Approximate values: calculated results with some random noise added.

The migration barrier for 3D diffusion that approximate r²SCAN assigns to Ge<sub>i</sub> migration in gallium arsenide (No. 216, zinc-blende, 2+ charge state) is 1.39 eV.
For H<sub>i</sub> migration in boron arsenide (No. 216, zinc-blende, 1- charge state), approximate HSE06 gives the migration barrier for 3D diffusion as about 0.85 eV.
The table lists the approximate HSE06 migration barrier along [0 0 1] for Ni<sub>i</sub> migration in tin dioxide (No. 136, rutile, 2+ charge state, unpaired electrons: 2) (remark: By the program's test, r2SCAN's top is a crossing of two electronic states, and not a smooth saddle) as 0.53 eV.
In the case of Ru<sub>i</sub> migration in boron nitride (No. 194, hexagonal, 2+ charge state), the migration barrier in the (0 0 1) plane from approximate HSE06 is about 3.24 eV.
The approximate r²SCAN data give the migration barrier in the (0 0 1) plane for C<sub>i</sub> migration in boron nitride (No. 194, hexagonal, 2- charge state) as about 1.03 eV.
The migration barrier along [0 0 1] obtained with approximate r²SCAN for Fe<sub>i</sub> migration in silica (No. 154, α-quartz, 2+ charge state, unpaired electrons: 4) is 0.1 eV.
Note on Ta<sub>i</sub> migration in zinc sulphide (No. 216, zinc-blende, 2+ charge state, unpaired electrons: 3) (remark: If the spin changes on the way, to 1 unpaired electrons, the barrier in r2SCAN could be as low as 1.21 eV; If the spin changes on the way, to 1 unpaired electrons, the barrier in HSE06 could be as low as 1.48 eV): migration barrier for 3D diffusion with approximate r²SCAN is 1.75 eV.
Going by approximate r²SCAN, the migration barrier for 3D diffusion for In<sub>i</sub> migration in aluminum oxide (No. 167, corundum, 3+ charge state) should be about 3.18 eV.
